Predictions of a model fitted to DFT for materials that may not exist

Calculations on triclinic V₃B₁₈H₂₆C₁₈N₃ in P1̄ with ML-r2SCAN+rVV10 yield a hole effective mass of 8.2 m0. With ML-r²SCAN, we obtain for monoclinic Mg₂NbN₃ in C2/m a hole effective mass of 0.72 m0. With ML-r2SCAN+U, we obtain for rhombohedral Fe₃RuO₆ in R3 a hole effective mass of 3.8 m0. Calculations on trigonal Sr₃Pr₂MoO₉ in P3̄m1 with ML-r²SCAN yield a hole effective mass of 2.26 m0.